A fitted model's guesses for materials that may not exist (not first-principles results):

Crystal  Functional  Interfacial energy [J m⁻²]
PtGa₂/InAs(001) Schottky junction  ML-r2SCAN  0.78